Estimated by a model fitted to DFT

With surrogate r2SCAN+rVV10, we obtain for In (101) on a Sr-terminated orthorhombic perovskite-type SrHfO3 (101) substrate (remark: this method failed a lab check: a work of adhesion's change between two substrates) an interfacial cleavage energy of 0.71 J/m2.
Calculations on rhombohedral BaSiF6 (10-10) on a tetragonal BPO4 (100) substrate with surrogate r2SCAN+rVV10 yield a work of separation (WoS) of 0.27 J/m2.
Calculations on monoclinic TiO (20-1) on a cubic MgPd (100) substrate with surrogate r2SCAN+rVV10 yield a work of separation (WoS) of 2.68 J/m2.
With surrogate r2SCAN+rVV10, we obtain for cubic Cu3Au (111) on a tetragonal Hf3Te2 (001) substrate a work of separation (WoS) of 0.74 J/m2.